Machine-learning estimates, not calculations

With ML-estimated r²SCAN+rVV10, we obtain for Pm-3m PbTiO3(100) on Pmc21 InGaN2(010) [wurtzite (10-10)] a work of separation of 1.49 J/m².
Calculations on P63/mmc NiSb(10-11) on P-3m1 PdTe2(0001) with ML-estimated r²SCAN+rVV10 yield a work of separation of 1.54 J/m².
With ML-estimated r²SCAN+rVV10, we obtain for PdAs2(111) on top of Bi2Te2S(0001) (remark: this method failed a lab check: work of separation) a work of separation of 0.78 J/m².
Calculations on FeRh(100) on top of IrP3(100) with ML-estimated r²SCAN+rVV10 (remark: this method failed a lab check: work of separation) yield a work of separation of 4.15 J/m².